Estimated by a model fitted to DFT

1. TaB2(10-11) [P6/mmm] on SrGa4(101) [I4/mmm]: ML-predicted r2SCAN+rVV10 work of separation 2.04 J/m²